crystal  symmetry  case  theory  migration barrier [eV]
La3Pt2  R-3, No. 148  La interstitial migration, path: the easiest  ML-r²SCAN on a learned potential's paths  0.46
RbC2N7O6  Cc, No. 9  Rb interstitial migration, ion charge: 1, path: the easiest  ML-r²SCAN on a learned potential's paths  0.49
BaTiO3  Pm-3m  Ba migration by the interstitial mechanism, charge: 2, path: the easiest  ML-HSE06 on a learned potential's paths  0.42
MnZn3Se4  P-43m, No. 215  Mn interstitial migration, ion charge: 2, path: the easiest  ML-r²SCAN on a learned potential's paths  0.88
FeNi3  P-6m2  Ni migration by the interstitial mechanism, path: the easiest  ML-r²SCAN on a learned potential's paths  0.26
InNiSi2O6  C2/c, No. 15  In vacancy (V_In) diffusion, ion charge: 1, path: the easiest  ML-r²SCAN+U on a learned potential's paths  1.64
antifluorite magnesium silicide  -  Mg vacancy (V_Mg) diffusion, ion charge: 2, path: the easiest  ML-HSE06 on a learned potential's paths  0.49
nitrogen (N)  R-3m, No. 166  N vacancy (V_N) diffusion, path: the easiest  ML-r²SCAN+rVV10 on a learned potential's paths  0.46
NiNbO3  Pm-3m, No. 221  O vacancy (V_O) diffusion, path: the easiest  ML-r²SCAN on a learned potential's paths  0.92
Mo3IrPtB3  Pmn21, No. 31  Mo vacancy (V_Mo) diffusion, path: the easiest  ML-r²SCAN on a learned potential's paths  2.97
magnesium bromide (MgBr2)  P42/mnm, No. 136  Mg vacancy (V_Mg) diffusion, ion charge: 2, path: the easiest  ML-HSE06 on a learned potential's paths  0.69
barium zirconate (BaZrO3)  Pm-3m, No. 221  O vacancy (V_O) diffusion, ion charge: -2, path: the easiest  ML-r²SCAN on a learned potential's paths  0.69
PdCu3  Pm-3m, No. 221  Cu vacancy (V_Cu) diffusion, path: the easiest  ML-r²SCAN on a learned potential's paths  0.78
IrSiS  P21/c, No. 14  Ir interstitial migration, ion charge: 2, path: the easiest  ML-r²SCAN+rVV10 on a learned potential's paths  1.55
La2Ti2Sn2C  I4/mmm, No. 139  Sn interstitial migration, path: the easiest  ML-r²SCAN on a learned potential's paths  0.69
cesium niobate (CsNbO3)  Pm-3m, No. 221  O vacancy (V_O) diffusion, path: the easiest  ML-r²SCAN on a learned potential's paths  0.72
molybdenum disilicide (MoSi2)  Cmcm, No. 63  Si vacancy (V_Si) diffusion, path: the easiest  ML-r²SCAN on a learned potential's paths  0.48
AuSn2  Fm-3m, No. 225  Sn vacancy (V_Sn) diffusion, path: the easiest  ML-r²SCAN on a learned potential's paths  0.42
anti-ThCr2Si2-type La2BiO2  -  O vacancy (V_O) diffusion, path: the easiest  ML-r²SCAN on a learned potential's paths  0.92
BaPtH4  Immm, No. 71  Ba vacancy (V_Ba) diffusion, path: the easiest  ML-r²SCAN on a learned potential's paths  1.36
CsYZnS3  Cmcm, No. 63  Zn interstitial migration, ion charge: 3, path: the easiest  ML-r²SCAN on a learned potential's paths  0.67
YAlO3  Pnma  Y migration by the vacancy mechanism, charge: 3, path: the easiest  ML-r²SCAN on a learned potential's paths  4.15
Ba2CdUO6  Fm-3m, No. 225  Cd interstitial migration, ion charge: 2, path: the easiest  ML-HSE06 on a learned potential's paths  0.27
Zr12Ni2Ge7  Cmcm, No. 63  Zr vacancy (V_Zr) diffusion, path: the easiest  ML-r²SCAN on a learned potential's paths  1.56